compound; space group; functional; E_coh [eV/atom]
hexagonal VCo12Sn3; P-62c; ML-r²SCAN; 4.3
orthorhombic W4ReSi10; Immm; ML-r²SCAN; 6.0
Sr2RhAl3; P63/mmc; ML-r²SCAN; 3.8
rhombohedral LiIn5P4O2; R3m; ML-r²SCAN; 3.6
rhombohedral Zr3MgCo8; R3m; ML-r²SCAN; 4.9
hexagonal Y3PtAl3Sn2; P-62m; ML-r²SCAN; 4.8
orthorhombic Ca2Ru4Pt2P; Pmmn; ML-r²SCAN; 5.4
Tm2CdS4; Fd-3m; ML-r²SCAN; 5.0
Rb2MgGa2Si2H10; C2/c; ML-r²SCAN; 2.6
monoclinic ZnOsSe4; P21/m; ML-r²SCAN; 3.6
monoclinic Cs4Cd2Sn10GeTe8S15; Cc; ML-r2SCAN+rVV10; 3.4
Cu2HgSiTe4; I-4; ML-r2SCAN+rVV10; 3.1
CaLaMgSbN4; F222; ML-r2SCAN+rVV10; 4.7
monoclinic Li3MgNb3O10; C2/c; ML-r²SCAN; 6.0
triclinic C14H10O10; P-1; ML-r2SCAN+rVV10; 5.3
Rb10Sn4Te3; R3m; ML-r2SCAN+rVV10; 2.5